Surrogate-model predictions

Formula, Method, Remark, Work of separation [J/m²]
cubic Cu(100) on a cubic Au(100) substrate, ML-predicted r2SCAN+rVV10, -, 3.09
cubic ZrIr₃(111) on a hexagonal MoN(112̄0) substrate, ML-predicted r2SCAN+rVV10, -, 4.43
cubic PtSn₂(110) on a cubic RbCl(110) substrate, ML-predicted r2SCAN+rVV10, this method failed a lab check: work of separation, 0.38
cubic Cu(100) on a cubic TiTc(111) substrate, ML-predicted r2SCAN+rVV10, -, 3.36